Surrogate-model predictions

formula	symmetry	case	functional	remark	result
bixbyite In2O3	-	Ca_In-V_In pair	ML-estimated HSE06	shallow levels aren't counted	ε(-1/-4) − E_V 2.59 eV
zinc-blende GaSb	-	single W atom replacing Ga immediately neighbouring one Si atom in place of a host Sb atom	ML-HSE06	-	pair binding energy for a Fermi level at the conduction band's bottom 0.1 eV
monoclinic ZrO2	P21/c	As at a site normally held by O immediately neighbouring Si at a site normally held by Zr	ML-HSE06	shallow levels aren't counted	ε(+5/+3) referenced to the valence band edge 1.85 eV
hexagonal La2O3	-	substitutional Mg on the La site as a nearest neighbour of a single Ge atom replacing La	estimated HSE06	-	charge-neutral pair binding energy 3.65 eV
C	Fd-3m	one O atom in an interstitial position adjacent to S on the C sublattice	ML-HSE06	-	binding energy associated with S_C(+2) + O_i(0) → S_C–O_i(+2) 0.27 eV
ZnTe	-	+1 state of diffusing P interstitials, zinc-blende	ML-r2SCAN	-	energy barrier for diffusion (excluding formation) 0.49 eV
Cu2O	Pn-3m	oxygen vacancy paired with interstitial nickel	ML-estimated HSE06	-	pair binding energy at total charge 0 0.47 eV
Si-I	-	nearest-neighbor pair of a Mn interstitial and Te substituting for Si	ML-HSE06	shallow levels aren't counted	transition level above valence band (+2/+1) 0.3 eV
quartz-type GeO2	-	H_i defect in the first coordination shell of a single B atom replacing Ge	ML-estimated HSE06	-	reaction energy gain for B_Ge(0) + H_i(+1) → B_Ge–H_i(+1) 0.66 eV
4H-SiC	-	Ag_Si-Pt_Si pair	ML-HSE06	shallow levels aren't counted	transition level for -3/-4 relative to the VBM 3.03 eV
HfZrO4	Pc	nearest-neighbour pair of Na on the Zr sublattice and Al at a site normally held by Zr, an ordered alloy	surrogate HSE06	-	binding energy (positive if they attract) (between neutral defects) 1.39 eV
diamond-cubic Ge	-	single F interstitial next to Te on the Ge sublattice	surrogate HSE06	-	equilibrium binding energy at the conduction band's bottom 0.79 eV
AlAs	-	He interstitial carrying total charge 0, zinc-blende	surrogate r2SCAN	-	hopping barrier for long-range diffusion 0.83 eV
HfO2	Pca21	Ti on Hf's site next to interstitial vanadium (V, which isn't a vacancy)	ML-estimated HSE06 hybrid DFT	-	binding energy (isolated defects minus complex) for Ti_Hf′ + vanadium_i^• -> (Ti_Hf–vanadium_i)^× 0.82 eV
hexagonal GaN	-	complex of silicon on the gallium site and tungsten in place of one gallium atom	ML-predicted HSE06	-	binding energy (positive if they attract) (Si_Ga(+1) + W_Ga(0) → Si_Ga–W_Ga(+1)) 0.1 eV
fluorite CaF2	-	first-neighbour pair formed by the F monovacancy and Sn at a site normally held by Ca	surrogate HSE06	shallow levels aren't counted	-2/-3 thermodynamic level below the CBM 0.48 eV
zinc-blende InP	-	Cd_In-Mo_In complex	ML-estimated HSE06	shallow levels aren't counted	transition level above valence band (+1/0) 0.78 eV
β-Si3N4	P63/m	Zn substituting for Si next to a Li_i interstitial	surrogate HSE06	shallow levels aren't counted	distance of the +1/0 level below the conduction band 5.72 eV
β-Ga2O3	-	complex of Si replacing an O atom and Zn at a Ga site	estimated HSE06	-	binding energy (positive if they attract) (Si_O(+4) + Zn_Ga(-1) → Si_O–Zn_Ga(+3)) 2.38 eV
hexagonal BN	-	V_B-N_i complex	ML-predicted HSE06	-	binding energy of the pair in charge state +2 6.52 eV
InGaZnO4	P2/m	Mg_Ga substitutional defect and Be on the In sublattice on neighbouring sites, an ordered alloy	estimated HSE06	-	defect-pair binding energy for Be_In(0) + Mg_Ga(-1) → Be_In–Mg_Ga(-1) 0.24 eV
anatase TiO2	-	vacant Ti site beside As substituting for O	ML-HSE06	-	fixed-charge binding energy (q = -5) 0.44 eV
tetragonal rutile SnO2	-	Sr_Sn substitution beside beryllium in place of one tin atom	ML-HSE06	-	binding energy at E_F = mid-gap 1.33 eV
litharge-type SnO	-	substitutional In on the Sn site paired with substitutional La on the Sn site at nearest-neighbour distance	ML-HSE06	shallow levels aren't counted	energy of the 0/-2 transition above the valence band top 0.59 eV
cubic Sc2O3	Ia-3	nearest-neighbour pair of the Na_Sc substitutional defect and an empty O lattice site	ML-estimated HSE06	-	complex binding energy for total charge 0 1.64 eV
wurtzite ZnO	-	S occupying one O site and K occupying one Zn site on neighbouring sites	estimated HSE06	-	binding energy of the pair in charge state -1 -0.1 eV
zinc-blende ZnS	-	1NN complex of Mg at a site normally held by Zn with Na at a site normally held by Zn	estimated HSE06	-	binding energy associated with Mg_Zn(0) + Na_Zn(-1) + h⁺ → Mg_Zn–Na_Zn(0) 0.09 eV
w-AlN	-	nearest-neighbor pair of interstitial K and Y substituting for Al	ML-HSE06	-	complex binding energy for total charge -1 0.59 eV
LaAlO3	-	interstitial Ge atoms carrying total charge +2, rhombohedral	ML-predicted r2SCAN	-	migration barrier 1.59 eV
corundum (Al2O3)	-	Ti replacing an Al atom beside a Sn atom occupying an Al site	ML-predicted HSE06	shallow levels aren't counted	transition level above valence band (0/-1) 5.76 eV
zinc-blende GaAs	-	Ta substituting for Ga immediately neighbouring Mg substituting for Ga	ML-HSE06	-	association energy for Mg_Ga(-1) + Ta_Ga(+1) → Mg_Ga–Ta_Ga(0) 0.33 eV
zinc-blende CdTe	-	+4 state of interstitial C	ML-estimated r2SCAN	-	migration energy 1.21 eV